Within ML-r²SCAN+U, MgTaNb2O6 (space group No. 1) is found to have a hole density of states mass of 7.2 m_e.
Within ML-r²SCAN+rVV10, CsTl2In2Br5Cl2 (space group No. 10) is found to have a hole density of states mass of 1.57 m_e.
Within ML-DFT (r2SCAN), Zn3GeTe2F6 (space group No. 5) is found to have a hole density of states mass of 1.81 m_e.
CdIn6Br8 (space group No. 148) was studied in ML-r²SCAN+rVV10, where its hole density of states mass equals 5.9 m_e.
K2MgZn2S4 (space group No. 12) was studied in ML-DFT (r2SCAN), where its hole density of states mass equals 2.97 m_e.
Within ML-r²SCAN+rVV10, ordered Al0.4Ga0.6Se0.2S1.8 (space group No. 1) is found to have a hole density of states mass of 7.0 m_e.
Na2CoSrF7 (space group Imma) was studied in ML-r²SCAN+U, where its hole density of states mass equals 15.4 m_e.
Within ML-r²SCAN+U, Cs2Na3Ti3F14 (space group Pbcn) is found to have a hole density of states mass of 15.2 m_e.
ZnNiSiO4 (space group P3) was studied in ML-r²SCAN+U, where its hole density of states mass equals 11.6 m_e.
Within ML-DFT (r2SCAN), TlGeAsO6 (space group No. 149) is found to have a hole density of states mass of 13.4 m_e.
Within ML-r²SCAN+rVV10, Pu(HAsO3)2 (space group No. 164) is found to have a hole density of states mass of 6.1 m_e.
Within ML-DFT (r2SCAN), HfNI (space group No. 166) is found to have a hole density of states mass of 1.27 m_e.
Ag3AsP2 (space group C2/m) was studied in ML-r²SCAN+rVV10, where its hole density of states mass equals 1.30 m_e.
Within ML-DFT (r2SCAN), NaB(CO3)2 (space group R-3) is found to have a hole density of states mass of 18.4 m_e.
Rb2GeTeS2 (space group No. 12) was studied in ML-r²SCAN+rVV10, where its hole density of states mass equals 2.19 m_e.
ordered Ba0.5Sr0.5PdF4 (space group No. 70) was studied in ML-DFT (r2SCAN), where its hole density of states mass equals 12.3 m_e.
RbTeO3I (space group No. 11) was studied in ML-r²SCAN+rVV10, where its hole density of states mass equals 6.7 m_e.
Within ML-r²SCAN+rVV10, SrAlAgTe3 (space group Cmcm) is found to have a hole density of states mass of 1.13 m_e.
Within ML-r²SCAN+rVV10, C9H13ClN2O6 (space group No. 4) is found to have a hole density of states mass of 10.6 m_e.
Cs2MgZn6Au2Se9 (space group No. 2) was studied in ML-r²SCAN+rVV10, where its hole density of states mass equals 1.93 m_e.
Cu2CoO5 (space group No. 15) was studied in ML-r²SCAN+U, where its hole density of states mass equals 4.3 m_e.
Within ML-DFT (r2SCAN), K3ZnNp2O9 (space group No. 164) is found to have a hole density of states mass of 24.9 m_e.
Within ML-DFT (r2SCAN), BeGa2Si3As4P2 (space group No. 82) is found to have a hole density of states mass of 0.95 m_e.
Within ML-r²SCAN+rVV10, Pb3Bi2Te6 (space group No. 166) is found to have a hole density of states mass of 0.39 m_e.